Properties predicted by machine learning (not calculations)

With ML-DFT-r2SCAN, we obtain for ordered Na₀.₅Li₀.₅VO₃ (P4̄3n) an isotopically pure average lattice thermal conductivity at room temperature (r2SCAN, BTE) of 1.66 W/mK. With ML-r2SCAN+rVV10, we obtain for ordered Mg₁.₅Zn₁.₅Sb₁.₅P₀.₅ (P4₂/nmc) an isotopically pure average lattice thermal conductivity at room temperature (r2SCAN, BTE) of 1.41 W/mK. With ML-r2SCAN+rVV10, we obtain for Fr6Te2S (P-62m) (temperature: 300) an isotopically pure average lattice thermal conductivity at room temperature (r2SCAN, BTE) of 0.38 W/mK. With ML-DFT-r2SCAN, we obtain for B₂BeN₄Si (I4̄2m) (temperature: 300) an isotopically pure average lattice thermal conductivity at room temperature (r2SCAN, BTE) of 200 W/mK. With ML-r2SCAN+rVV10, we obtain for Co₃Se₉TeU₃V (Pm) (at 300 K) a κ_lat without phonon-isotope scattering of 1.32 W/mK. With ML-r2SCAN+rVV10, we obtain for Cu₆IMnTaTe₇ (R3m) (temperature: 300) an isotopically pure average lattice thermal conductivity at room temperature (r2SCAN, BTE) of 2.11 W/mK. With ML-DFT-r2SCAN, we obtain for NaTe₂Tl (I4̄2d) (temperature: 300) an isotopically pure average lattice thermal conductivity at room temperature (r2SCAN, BTE) of 0.45 W/mK. Calculations on GaFeCl6 (R-3) (at 300 K) with ML-DFT-r2SCAN yield a κ_lat without phonon-isotope scattering of 2.31 W/mK. Calculations on Ca₃InO₆Rh (Pm) (at 300 K) with ML-DFT-r2SCAN yield a κ_lat without phonon-isotope scattering of 3.7 W/mK. Calculations on S₆Sb₂Si (P2/c) (at 300 K) with ML-DFT-r2SCAN yield a κ_lat without phonon-isotope scattering of 1.03 W/mK. Calculations on AlMoO₇V (Pnma) (at 300 K) with ML-DFT-r2SCAN yield a κ_lat without phonon-isotope scattering of 2.56 W/mK. With ML-r2SCAN+rVV10, we obtain for BiGaO₂RbS (P1̄) (at 300 K) a κ_lat without phonon-isotope scattering of 1.56 W/mK. With ML-DFT-r2SCAN, we obtain for Cs2PbHf2O6 (P21/c) (at 300 K) a κ_lat without phonon-isotope scattering of 1.89 W/mK. With ML-DFT-r2SCAN, we obtain for As₃Ca₂ (P2/c) an isotopically pure average lattice thermal conductivity at room temperature (r2SCAN, BTE) of 2.49 W/mK. Calculations on ordered Cs₂Mg₀.₅Cd₂.₅Te₄ (R32) with ML-r2SCAN+rVV10 yield an isotopically pure average lattice thermal conductivity at room temperature (r2SCAN, BTE) of 0.35 W/mK. Calculations on ordered In₀.₅Ga₀.₅S (P2/m) (at 300 K) with ML-DFT-r2SCAN yield a κ_lat without phonon-isotope scattering of 7.8 W/mK. With ML-DFT-r2SCAN, we obtain for stannite copper cadmium germanium sulfide (at 300 K) a κ_lat without phonon-isotope scattering of 5.1 W/mK. With ML-DFT-r2SCAN, we obtain for Tm2SnS5 (Imm2) (temperature: 300) an isotopically pure average lattice thermal conductivity at room temperature (r2SCAN, BTE) of 4.8 W/mK. Calculations on Ba₃S₅V (Pnma) (at 300 K) with ML-r2SCAN+rVV10 yield a κ_lat without phonon-isotope scattering of 0.92 W/mK. With ML-r2SCAN+rVV10, we obtain for ordered Sr₀.₅Ca₀.₅Y₂S₄ (R3m) (at 300 K) a κ_lat without phonon-isotope scattering of 3.7 W/mK. Calculations on Ca₂Hg₂MgSiTe₇ (P1̄) (temperature: 300) with ML-r2SCAN+rVV10 yield an isotopically pure average lattice thermal conductivity at room temperature (r2SCAN, BTE) of 0.34 W/mK. With ML-DFT-r2SCAN, we obtain for TiV3Cu4Hg2O12 (P-1) an isotopically pure average lattice thermal conductivity at room temperature (r2SCAN, BTE) of 2.07 W/mK. Calculations on InMg₂PSe₂ (Imm2) (temperature: 300) with ML-r2SCAN+rVV10 yield an isotopically pure average lattice thermal conductivity at room temperature (r2SCAN, BTE) of 14.2 W/mK. Calculations on TbInB2O6 (P1) (at 300 K) with ML-DFT-r2SCAN yield a κ_lat without phonon-isotope scattering of 5.6 W/mK. Calculations on CaO₅Sr₂Ti (Immm) (at 300 K) with ML-DFT-r2SCAN yield a κ_lat without phonon-isotope scattering of 2.99 W/mK. Calculations on O₁₂WY₆ (R3̄) with ML-DFT-r2SCAN yield an isotopically pure average lattice thermal conductivity at room temperature (r2SCAN, BTE) of 4.7 W/mK. Calculations on CdAl2Te4 (I-4) with ML-DFT-r2SCAN yield an isotopically pure average lattice thermal conductivity at room temperature (r2SCAN, BTE) of 3.8 W/mK. With ML-r2SCAN+rVV10, we obtain for NaNiPS₄ (P4₂/mnm) (at 300 K) a κ_lat without phonon-isotope scattering of 1.19 W/mK. With ML-r2SCAN+rVV10, we obtain for Mg₃MnSe₄ (P2/c) (at 300 K) a κ_lat without phonon-isotope scattering of 4.3 W/mK. Calculations on Cs₅O₁₃PaSe₂Zr₅ (P31c) (at 300 K) with ML-r2SCAN+rVV10 yield a κ_lat without phonon-isotope scattering of 2.23 W/mK. With ML-DFT-r2SCAN, we obtain for Co₂NiSb₃ScZr₂ (P3m1) an isotopically pure average lattice thermal conductivity at room temperature (r2SCAN, BTE) of 12.5 W/mK. Calculations on Na4Ga3Sn3O12F (P-43n) (at 300 K) with ML-DFT-r2SCAN yield a κ_lat without phonon-isotope scattering of 3.9 W/mK.